Calculated results with some random noise added

formula	symmetry	case	theory	remark	result
zinc telluride	-	Ru hopping between interstitial positions, neutral charge state, unpaired electrons: 2	approximate r²SCAN	The search reached its limit of time before it had tried every likely hop, so a lower path is likelier than usual	barrier to long-range migration in three dimensions 1.05 eV
Cu2O	Pn-3m	In migration by the interstitial mechanism, cuprite, charge +1	approximate r²SCAN	-	barrier to long-range migration in three dimensions 0.2 eV
tetragonal zirconia	P42/nmc	La–vacancy pair moving on the Zr sublattice, 5- charge state	approximate r²SCAN	r2SCAN's barrier changed by -3.96 eV from the smaller supercell to the larger, so it may not be converged in the cell's size; With this defect the whole of the smaller supercell can distort from the tetragonal structure, and fall in r2SCAN by 1.0 eV; The lowest form's or the saddle's largest moves, in the smaller cell and then in HSE06, add up to over 0.8 Å, so HSE06's value is less sure	barrier to long-range migration in three dimensions 3.1 eV
anatase titanium dioxide	I41/amd	Ru hopping between interstitial positions, 2+ charge state	approximate r²SCAN	-	barrier to long-range migration in three dimensions 1.5 eV
bixbyite yttrium oxide	Ia-3	S–vacancy pair moving on the O sublattice, neutral charge state	approximate r²SCAN	At the highest saddle the closed shell isn't the lowest electronic state	barrier to long-range migration in three dimensions 2.63 eV
rutile tin dioxide	P42/mnm	Cl–vacancy pair moving on the O sublattice, 3+ charge state	approximate r²SCAN	-	barrier to long-range migration in three dimensions 2.06 eV
hcp titanium	P63/mmc	Co–vacancy pair moving on the Ti sublattice	approximate r²SCAN	The search reached its limit of time before it had tried every likely hop, so a lower path is likelier than usual	barrier to long-range migration in three dimensions 0.67 eV
zinc-blende ZnS	F-43m	Ga–vacancy pair moving on the Zn sublattice, 1- charge state	approximate HSE06	-	barrier to long-range migration in three dimensions 1.53 eV
garnet YAG	Ia-3d	As hopping between interstitial positions, 3+ charge state	approximate r²SCAN	-	migration energy barrier along the [1 1 1] direction 0.95 eV
indium phosphide	-	Al–vacancy pair moving on the In sublattice, 3- charge state	approximate HSE06	-	barrier to long-range migration in three dimensions 2.77 eV
bixbyite indium oxide	Ia-3	Mn hopping between interstitial positions, 3+ charge state, unpaired electrons: 4	approximate HSE06	r2SCAN's barrier changed by +0.40 eV from the smaller supercell to the larger, so it may not be converged in the cell's size	barrier to long-range migration in three dimensions 0.8 eV
hexagonal boron nitride	P63/mmc	Pd hopping between interstitial positions, neutral charge state	approximate HSE06	-	barrier to migration along the (0 0 1) plane 0.09 eV